These calculated values have been blurred a little, so none is exact

With approximate DFT-HSE06, we obtain for vanadium incorporated on the Si sublattice complexed with P incorporated on the Si sublattice in 4H-SiC a (+/0) thermodynamic transition level above the valence band edge of 1.54 eV.
Calculations on the Sr_Hf-W_Hf complex in monoclinic HfO2 with approximate HSE06 yield a position of the -1/-2 level above the VBM of 4.15 eV.
With approximate HSE06, we obtain for nitrogen on the oxygen site next to a hydrogen atom at an interstitial site in monoclinic ZrO2 (P21/c) a transition level above valence band (0/-2) of 4.65 eV.
With approximate HSE06, we obtain for a nearest-neighbor pair of yttrium replacing a hafnium atom and boron at a silicon site in HfSiO4 (I41/amd) a binding energy (positive if they attract) (B_Si(-1) + Y_Hf(-1) → B_Si–Y_Hf(-2)) of 0.06 eV.